These calculated values have been blurred a little, so none is exact

bixbyite In2O3, substitutional Ge on the In site directly beside substitutional N on the O site by approximate HSE06 → binding energy (positive if they attract) (Fermi level at mid-gap) 0.64 eV
4H-SiC, B substituting for C paired with substitutional N on the C sublattice by approximate HSE06 → charge-neutral pair binding energy 3.31 eV
monoclinic HfO2, carbon at an oxygen site next to yttrium on the hafnium site by approximate HSE06 (remark: C_O–Y_Hf(+5) has rearranged away from the named sites; C_O–Y_Hf(+5) may not be converged) → energy of the +5/+3 transition above the valence band top 1.98 eV
wurtzite AlN (P63mc), B on Al's site next to a vacancy of Al by approximate HSE06 (remark: B_Al–v_Al(+3) can rearrange into a lower defect; the host may rearrange around B_Al–v_Al(+3); B_Al–v_Al can rearrange into a lower defect) → position of the +3/+1 level above the VBM 0.29 eV
baddeleyite (ZrO2), Ge at a site normally held by Zr with N occupying one O site as its nearest neighbour by approximate HSE06 → binding energy (positive if they attract) (Ge_Zr(0) + N_O(+1) → Ge_Zr–N_O(+1)) 0.91 eV
hexagonal La2O3 (P-3m1), Si on the La sublattice as a nearest neighbour of one Si atom in place of a host La atom by approximate HSE06 → binding energy of the complex formed via Si_La(+1) + Si_La(+1) + h⁺ → Si_La–Si_La(+3) 0.67 eV
monoclinic Ga2O3, Li_Ga-H_i complex by approximate HSE06 (remark: the host may rearrange around Li_Ga–H_i(+2)) → binding energy (positive if they attract) (Li_Ga(+1) + H_i(+1) → Li_Ga–H_i(+2)) 0.61 eV
silicon, complex of Zn at a Si site and a Cr atom at an interstitial site by approximate HSE06 → binding energy (positive if they attract) (Zn_Si(-1) + Cr_i(+1) → Zn_Si–Cr_i(0)) 1.88 eV